Rough figures, taken from calculations and perturbed at random

monoclinic ZrO2, Nb_Zr-F_i pair / approximate HSE06 (remark: Nb_Zr–F_i(+2) can rearrange into a lower defect; Nb_Zr–F_i(+2) is lower with its parts further apart; Nb_Zr–F_i can rearrange into a lower defect; the host may rearrange around Nb_Zr–F_i(+2); F_i(+1) can rearrange into a lower defect; F_i can rearrange into a lower defect) / binding energy for Nb_Zr(+1) + F_i(+1) → Nb_Zr–F_i(+2): 0.06 eV
ZnO, interstitial Ta atom, q = +3, wurtzite / approximate r2SCAN (remark: In r2SCAN a form with the displaced host atom further from the guest, or the host further rearranged, lies up to 0.6 eV below the lowest compact form; In r2SCAN, at the highest saddle, a mostly filled level lies 0.18 eV above the host's conduction edge, so with that method's gap the defect may not hold this charge there) / migration energy (within the (0 0 1) plane): 1.37 eV
Hf0.5Zr0.5O2 in hafnia's polar orthorhombic form, with Hf and Zr in alternate (001) planes, La on Hf's site next to Y on Hf's site / approximate HSE06 / 0/-2 ionization level above the VBM: 1.41 eV
β-Ga2O3, Zr at a Ga site beside S replacing an O atom / approximate HSE06 / binding energy (Fermi level at the conduction band's bottom): -0.83 eV
Si2N2O (Cmc21), mobile interstitial S [0], orthorhombic / approximate r2SCAN / hopping barrier for long-range diffusion (along [0 0 1]): 0.6 eV
4H-SiC (P63mc), oxygen at a carbon site paired with a missing carbon atom / approximate HSE06 / E(+1/0) − E_VBM: 2.1 eV
wurtzite AlN (P63mc), 1NN complex of Si occupying one Al site with the Si_Al substitutional defect / approximate HSE06 / binding energy for all-neutral constituents: 1.14 eV
wurtzite GaN (P63mc), Cd replacing a Ga atom paired with substitutional Mn on the Ga sublattice / approximate HSE06 / transition level for 0/-1 relative to the VBM: 1.63 eV